ML estimates for materials that may not exist (not simulated directly):

We ran ML-r2SCAN+rVV10 on Pm-3m NbIr3(100) on I-42m Cu2ZnGeS4(110) (remark: this method failed a lab check) and found that its ideal work of separation is 2.72 J/m².
We ran ML-r²SCAN on a-ZrO2 covered by largely disordered Cd3Pt, interfacial oxygen 2 nm⁻² (remark: a learned potential made the glass; this method failed a lab check) and found that its gate electrode EWF is 4.67 eV.
When the (10-14) facet of Ti3Ni3PdAlGe4 in R3m is calculated with ML-r²SCAN, the hydrogen adsorption energy calculated with the r²SCAN functional is -0.81 eV.
We ran ML-HSE06 on the (0 0 1) facet of CuCd2GaSe4 in I-42m (from the bulk band edges) and found that its ionization potential (IP) is 5.29 eV.
We ran ML-r2SCAN+rVV10 on P4/nmm LaCuOS (102) with a P42/mnm CoF2 (100) overlayer, lattice match 2 (remark: this method failed a lab check) and found that its ideal work of separation is 0.96 J/m².
We ran ML-r²SCAN on Ba3Ru(AsN)3 in P63/m and found that its effective hole mass is 1.64 m0.
When YAl6Ag2As5S4 in P-4m2 is calculated with ML-r2SCAN and r2SCAN+rVV10, the εs is 9.6.
We ran ML-r²SCAN on the (1 2 1) facet of K2Zr2O5 in Pnna and found that its ionization potential (IP) is 4.70 eV.
When a solid solution of boron in palladium at a temperature of 400 K is calculated with ML-r²SCAN, the GB segregation free energy is -0.41 eV.
We ran ML-r2SCAN+rVV10 with HSE06 band edges on a copper interstitial in WO(P2O7) in C2/m (remark: further charges may be stable) and found that its trap level Et − Ev (0/+) is 2.87 eV.
When an antimony-on-nitrogen substitution in Sr2NbN3 in C2/c is calculated with ML-HSE06 (remark: further charges may be stable), the trap level Et − Ev (0/+) is 0.87 eV.
When Ra2CaTi3O9 in Pca21 is calculated with ML-r²SCAN, the heat of formation is -3.36 eV atom⁻¹.
We ran ML-r2SCAN+rVV10 with HSE06 band edges on Ru(0001) on TeO2(100) (paratellurite structure) and found that its φBn is 2.05 eV.
We ran ML-r2SCAN on a learned potential's paths on tantalum vacancy diffusion in Ta2C in P-3m1 (path: the easiest) and found that its diffusion barrier is 3.14 eV.
We ran an ML model of the study of a defect (r2SCAN+rVV10, against HSE06's band edges) on a hydrogen interstitial in PdSiSe3 in C2/m (remark: further charges may be stable) and found that its defect formation enthalpy at mid-gap EF under the growth conditions most favourable to the defect is 1.26 eV.
When the (12-30) facet of Sr3In2ZrO8 in P63/m (from the bulk band edges) is calculated with ML-HSE06, the ionization potential (IP) is 5.82 eV.
When amorphous 69SnO2–31WO3 (mol%) is calculated with ML-r2SCAN+rVV10 (remark: a learned potential made the glass), the formation energy per atom (E_form) is -1.88 eV atom⁻¹.
When the CdxMg1−xTe (x = 0.5)/Hg0.25Zn0.0625Cd0.6875Te heterojunction, (001) orientation, at the in-plane lattice constant of ZnTe is calculated with ML-HSE06 with spin–orbit coupling (remark: this method failed a lab check), the CBM of the second layer relative to the first layer is -0.76 eV.
When Pbcn FeAl3Si2(110) on P-4m2 AlInP2(112) [zincblende (110)] is calculated with ML-r2SCAN+rVV10 with HSE06 band edges (remark: this method failed a lab check), the φBn is 0.97 eV.
When the P_Rh + Rh_P antisite pair in P12Ir2Pt3Rh in Pa-3 (charge: 0) is calculated with ML-r²SCAN, the E_f (close antisite pair) is 3.00 eV.
When C on O's site in Zr3TiO8 in I-42m (in the growth that favours it most) is calculated with ML-r2SCAN with HSE06 band edges (remark: further charges may be stable), the defect formation energy at mid-gap is 2.83 eV.
When O and S on each other's sites in CuSO3 in Pnma (charge: 0) is calculated with ML-r²SCAN, the E_f (close antisite pair) is 5.70 eV.
When Ca migration by the vacancy mechanism in Ca6Al7O16 in I-43d (path: the easiest) is calculated with ML-r2SCAN on a learned potential's paths, the diffusion barrier is 1.66 eV.
We ran ML-r²SCAN on PdPtCuSi in F-43m and found that its predicted VBM–CBM gap is 0.00 eV.